AgO12Ru3 in R3c was studied in ML-r²SCAN, where its cohesive energy with spin-orbit coupling equals 4.17 eV/atom.

Ag4Rh3Ni2 in C2/m was studied in ML-r²SCAN, where its cohesive energy with spin-orbit coupling equals 3.93 eV/atom.

Within ML-r²SCAN, La8Pt2Rh in C2/m is found to have a cohesive energy with spin-orbit coupling of 4.82 eV/atom.

Within ML-r²SCAN+rVV10, Ac6SeSi3Te2 in C2/m is found to have a cohesive energy with spin-orbit coupling of 5.05 eV/atom.

Within ML-r²SCAN, CaNi4Ta2 in I4/mmm is found to have a cohesive energy with spin-orbit coupling of 5.22 eV/atom.

Within ML-r²SCAN+rVV10, AsLa4NP2 in Cmcm is found to have a cohesive energy with spin-orbit coupling of 5.60 eV/atom.

Within ML-r²SCAN, CrNb8Zn2 in C2/m is found to have a cohesive energy with spin-orbit coupling of 5.16 eV/atom.

Within ML-r²SCAN+rVV10, BiSCl in Pnma is found to have a cohesive energy with spin-orbit coupling of 2.84 eV/atom.

Ge3P12S43Tm22 in P4/nmm was studied in ML-r²SCAN, where its cohesive energy with spin-orbit coupling equals 4.97 eV/atom.

Within ML-r²SCAN+rVV10, HfMo2O16SiW2 in R3c is found to have a cohesive energy with spin-orbit coupling of 6.35 eV/atom.

Within ML-r²SCAN, Co2Ir16La4Ni2Pt5 in P6_3/mmc is found to have a cohesive energy with spin-orbit coupling of 6.07 eV/atom.

Within ML-r²SCAN, Cr3CsLi2S6 in C2/m is found to have a cohesive energy with spin-orbit coupling of 3.93 eV/atom.